Machine-learning estimates for real and hypothetical materials (not first-principles results).

When Cu4Ge2Te5 (R-3m, #166) is calculated with ML-r2SCAN+rVV10, the plasma frequency is 3.01 eV.

We ran ML-r2SCAN, from the Fermi surface on AuScBa (P4/nmm, #129) and found that its mean plasma frequency is 2.75 eV.

We ran ML-r²SCAN on V2ZnCuW4 (P4/mmm) and found that its plasma frequency is 4.35 eV.

We ran ML-r²SCAN on TiBiS2 (R-3m, #166) and found that its plasma frequency is 5.08 eV.

We ran ML-r²SCAN on Pt6YLaRb (P-3m1, #164) and found that its plasma frequency is 2.97 eV.

We ran ML-r²SCAN on Mg3Au2Al9 (Immm) and found that its plasma frequency is 5.34 eV.

We ran ML-r²SCAN on Fe2Cr14Zn7Ge8 (P2/m, #10) and found that its plasma frequency is 1.96 eV.

We ran ML-r²SCAN on AlGd (Cmcm, #63) and found that its plasma frequency is 2.79 eV.

We ran ML-r²SCAN on Zr6C2N (P-31m, #162) and found that its plasma frequency is 2.90 eV.

We ran ML-r2SCAN+rVV10 on CoNb3Se8 (P2/m) and found that its plasma frequency is 2.23 eV.

When PtY6Si2Te3 (C2/m, #12) is calculated with ML-r²SCAN, the plasma frequency is 1.96 eV.

We ran ML-r²SCAN on Ba8Pd3Au2 (Cmmm) and found that its plasma frequency is 2.00 eV.

When Zn2Sn3PdY3 (P-62m, #189) is calculated with ML-r2SCAN+rVV10, the plasma frequency is 3.15 eV.

We ran ML-r²SCAN on Mo3Ti2 (I4/mmm, #139) and found that its plasma frequency is 5.69 eV.

We ran ML-r²SCAN on Co6Ga5Al (Cmmm) and found that its plasma frequency is 4.42 eV.

We ran ML-r²SCAN on Co11Ca5 (Immm, #71) and found that its plasma frequency is 3.11 eV.

When Zn4NiSr (Pmma, #51) is calculated with ML-r²SCAN, the plasma frequency is 4.59 eV.

We ran ML-r²SCAN on BiTi2 (I-42m, #121) and found that its plasma frequency is 1.66 eV.

When CdVAlNbMgCa (P-42m, #111) is calculated with ML-r²SCAN, the plasma frequency is 2.77 eV.

When Zn4YGe2 (Amm2, #38) is calculated with ML-r²SCAN, the plasma frequency is 4.28 eV.

We ran ML-r²SCAN on Bi7Ag3Zn (I4mm, #107) and found that its plasma energy in r2SCAN is 4.87 eV.

When YCo3Fe5Zr3 (R3m, #160) is calculated with ML-r²SCAN, the plasma frequency is 2.56 eV.

We ran ML-r²SCAN on Co4VLa (F-43m, #216) and found that its plasma frequency is 2.76 eV.

When RuCa13 (C2/m) is calculated with ML-r²SCAN, the plasma frequency is 2.58 eV.

When GaIr2Sr2 (C2/c, #15) is calculated with ML-r²SCAN, the plasma frequency is 2.52 eV.

When Ag2TiGe2 (I4/mmm, #139) is calculated with ML-r²SCAN, the plasma frequency is 3.53 eV.

We ran ML-r²SCAN on Ga5Pt2As (I4/mcm) and found that its plasma frequency is 4.52 eV.

We ran ML-r²SCAN on Sr4Mg3Ga2 (C2/m) and found that its plasma frequency is 2.54 eV.

When AgNiCu7Zn10Sr3 (F-43m, #216) is calculated with ML-r²SCAN, the plasma frequency is 4.53 eV.

We ran ML-r2SCAN+rVV10 on PtIn3NCl (P21/m, #11) and found that its plasma frequency is 2.35 eV.

When YNi2AlP (P4/nmm) is calculated with ML-r²SCAN, the plasma frequency is 4.45 eV.

When Cu3SeS2 (Imm2, #44) is calculated with ML-r²SCAN, the plasma frequency is 4.37 eV.